NbS2Sn [#194], Nb–Sn antisite pair, charge: 0 by ML-r2SCAN => defect formation energy E_form of a closely spaced antisite pair 5.65 eV
KPbRbZn [#38], Zn–Rb antisite pair, charge: 0 by ML-r2SCAN => defect formation energy E_form of a closely spaced antisite pair 1.62 eV
Te4Ti3 [#148], Te–Ti antisite pair, charge: 0 by ML-r2SCAN+rVV10 => defect formation energy E_form of a closely spaced antisite pair 5.14 eV
BaS [#154], Ba–S antisite pair, charge: 0 by ML-r2SCAN+rVV10 => defect formation energy E_form of a closely spaced antisite pair 8.62 eV
LiZnAlS3 [Cc], Al and Zn on each other's sites, charge: 0 by ML-r2SCAN+rVV10 => defect formation energy E_form of a closely spaced antisite pair 0.39 eV
Ba6Pd5Sb3Sr [#166], Pd–Ba antisite pair, charge: 0 by ML-r2SCAN => defect formation energy E_form of a closely spaced antisite pair 2.95 eV
Al4CdGd2S6Se4 [#21], Cd–Gd antisite pair, charge: 0 by ML-r2SCAN+rVV10 => defect formation energy E_form of a closely spaced antisite pair 1.14 eV
PtTi2V3 [#166], Pt–V antisite pair, charge: 0 by ML-r2SCAN => defect formation energy E_form of a closely spaced antisite pair 0.84 eV
Bi2O6Te [#41], Bi–Te antisite pair, charge: 0 by ML-r2SCAN => defect formation energy E_form of a closely spaced antisite pair 2.31 eV
ScCuAs2 [P4/nmm], Cu and As on each other's sites, charge: 0 by ML-r2SCAN => defect formation energy E_form of a closely spaced antisite pair 2.30 eV
CaGaAlSe4 [P4/nbm], Ca and Ga on each other's sites, charge: 0 by ML-r2SCAN+rVV10 => defect formation energy E_form of a closely spaced antisite pair 3.05 eV
O8Ta2VZn2 [#15], V–Zn antisite pair, charge: 0 by ML-r2SCAN+U => defect formation energy E_form of a closely spaced antisite pair 1.01 eV
CaS3Zr [#62], Ca–Zr antisite pair, charge: 0 by ML-r2SCAN => defect formation energy E_form of a closely spaced antisite pair 1.62 eV
SrIrGa3 [Cmcm], Sr and Ir on each other's sites, charge: 0 by ML-r2SCAN => defect formation energy E_form of a closely spaced antisite pair 3.68 eV
SrCuO2 [P4/mmm], Sr and Cu on each other's sites, charge: 0 by ML-r2SCAN => defect formation energy E_form of a closely spaced antisite pair 3.68 eV
AgAs2Cs4 [#166], Cs–Ag antisite pair, charge: 0 by ML-r2SCAN => defect formation energy E_form of a closely spaced antisite pair 1.59 eV
CrGe4S8 [#194], Cr–Ge antisite pair, charge: 0 by ML-r2SCAN => defect formation energy E_form of a closely spaced antisite pair 1.04 eV
In5N2Ni4 [#139], Ni–In antisite pair, charge: 0 by ML-r2SCAN => defect formation energy E_form of a closely spaced antisite pair 1.88 eV
Hg2NTi2 [#164], Ti–Hg antisite pair, charge: 0 by ML-r2SCAN => defect formation energy E_form of a closely spaced antisite pair 3.36 eV
InNiSi [I41md], Ni and Si on each other's sites, charge: 0 by ML-r2SCAN => defect formation energy E_form of a closely spaced antisite pair 1.65 eV
Sn2Te3 [#148], Te–Sn antisite pair, charge: 0 by ML-r2SCAN+rVV10 => defect formation energy E_form of a closely spaced antisite pair 1.17 eV
AlCo2Ti [#225], Al–Ti antisite pair, charge: 0 by ML-r2SCAN => defect formation energy E_form of a closely spaced antisite pair 1.52 eV
ordered ReSe1.5S0.5 [#156], S–Se antisite pair, charge: 0 by ML-r2SCAN+rVV10 => defect formation energy E_form of a closely spaced antisite pair -0.09 eV
ordered Ti0.75Zr0.25O2 [#1], Ti–Zr antisite pair, charge: 0 by ML-r2SCAN => defect formation energy E_form of a closely spaced antisite pair -0.11 eV